Machine-learning estimates for materials that may not exist (not calculations).

Al6PdGa5 [Immm] was studied in ML-r2SCAN, where its longitudinal acoustic velocity equals 4.54 km/s.

Within ML-r2SCAN, Cu12Ca3BaSb8 [C2/m] is found to have an imaginary part of the interband dielectric function at 1.5 eV of 14.1.